# Predictions of a model fitted to DFT for known or invented materials

SrAs2O6 (10-11) (#162), from the bulk band edges by ML-hybrid DFT (HSE06) => ionization potential 8.9 eV
non-crystalline Si-C (49 at.% C, balance Si, density 2.411 g/cm³) by ML-r²SCAN+rVV10 (remark: a learned potential made the glass) => formation energy 0.3 eV/atom
BaMnSi (10-13) (#194) by ML-DFT (r2SCAN) => work function 2.5 eV
Cu4Se (Cmmm), (110) surface by ML-DFT-LDA => work function 4.9 eV